Note: every value here is a machine-learned estimate of the named method's result; none was calculated or measured. Some random noise has been added.

The entry for a nearest-neighbor Ti_Hf–Znᵢ pair in HZO (Pc, chemically ordered alloy) records the estimated HSE06 hybrid DFT association energy (positive = bound) for neutral pair from neutral constituents as about 1.78 eV.
The short answer is that the estimated HSE06 hybrid DFT complex binding energy for neutral pair from neutral constituents (> 0 is attractive) for As on O's site next to P on Sc's site in cubic Sc2O3 (Ia-3) is 4.5 eV.
When a defect pair in WSe$_{2}$ monolayer with Cl occupying one Se site next to the Sc_W substitutional defect is treated with estimated HSE06 hybrid DFT, the defect binding energy (pair and separate parts all uncharged, positive means bound) is 2.26 eV.
System: Ru on Zr's site next to interstitial Hf in ZrSiO4 (I41/amd); functional: estimated HSE06 hybrid DFT; pair binding energy (positive means attraction) for neutral pair from neutral constituents: 10.6 eV.
For a B vacancy defect complexed with Cu at the B position in c-boron nitride, we find the estimated HSE06 hybrid DFT binding energy (positive if they attract) (between neutral defects) to be 1.4 eV.
